# Output of a DFT surrogate for known or invented materials (not first-principles results)

[ML-r2SCAN+rVV10 with HSE06 band edges] NiAl(110)/monolayer PtS2 (remark: this method failed a lab check): electron barrier = 1.22 eV
[ML-r²SCAN] Lu4SiPTe2 (P2/m): shear modulus = 52 GPa
[ML-r²SCAN] amorphous Si51Sc26Al21Sr2 oxide (remark: a learned potential made the glass): formation energy = -3.16 eV/atom
[ML-r2SCAN+rVV10] tetragonal LaBiOS2: mean electron effective mass = 0.210 electron masses
[ML-r²SCAN] NaSr5GeS5 (Pm), neutral sulfur vacancy defect, S-rich: formation energy = 5.06 eV
[ML-r2SCAN+rVV10] monolayer phosphorene on NbC(100): unrelaxed work of separation = 0.92 J/m²
[ML-HSE06+SOC] InAs/In0.6875Al0.3125As0.6875Sb0.3125 on GaSb(110) (remark: this method failed a lab check): hole barrier from the first layer into the second = -0.16 eV
[ML-r2SCAN+rVV10] cubic TbHg(100)/cubic BaSe(100) junction (remark: this method failed a lab check): work of separation = 0.94 J/m²
[ML-r2SCAN with HSE06's shift] amorphous Si73Ca27 oxide (remark: a learned potential made the glass; this method failed a lab check): predicted Tauc gap = 6.68 eV
[ML-r2SCAN, quasi-harmonic to first order] BaAc2O4 (Fd-3m): mean linear thermal expansion at 300 K by r2SCAN = 6.2 10⁻⁶/K
[ML-r2SCAN+rVV10] a-(In2O3)0.368(Na2O)0.232(SnO2)0.4 (remark: a learned potential made the glass): formation energy = -1.80 eV/atom
[ML-r²SCAN] CaCuMgVSe4 (Cmc2_1): predicted band gap = 0.05 eV
[ML-r²SCAN] LiBaRhF6 (F-43m): hole mass = 22.6 m_e
[ML-r²SCAN] TmHI2 (P63/mmc): electronic permittivity by r2SCAN = 5.08
[ML-r²SCAN] Ba6Al2B3Br3N8 (P21): predicted band gap = 3.13 eV
[ML-r2SCAN and r2SCAN+rVV10] LaHoS3 (P2_1/m): electronic permittivity = 6.61
[ML-r²SCAN] Ag2C2O4·H2O (C2/c) (remark: without LO-TO splitting): highest zone-center phonon frequency = 3360 cm⁻¹
[ML-r²SCAN] FePd (P4/mmm), (103) surface: work function = 4.44 eV
[ML-r2SCAN with HSE06's shift] amorphous Hf-Ge-Al-O (cation ratio Hf:Ge:Al = 53:29:18) (remark: a learned potential made the glass; this method failed a lab check): predicted Tauc gap = 5.29 eV
[ML-HSE] Y3VO5(OH)3 (P21/m): electronic permittivity = 3.55
[ML-r2SCAN+rVV10] monolayer WSi2N4 on In(001): unrelaxed work of separation = 0.31 J/m²
[ML-r2SCAN+rVV10] a-(SiO2)0.549(Al2O3)0.128(TiO2)0.232(P2O5)0.091 (remark: a learned potential made the glass): formation energy = -2.97 eV/atom
[ML-r2SCAN with HSE06 band edges] PdGa on AlGaN2(0001) (remark: this method failed a lab check): electron barrier = 1.92 eV
[ML-r2SCAN and r2SCAN+rVV10] Mg12GaBiSe9S6 (Ama2): electronic permittivity = 4.80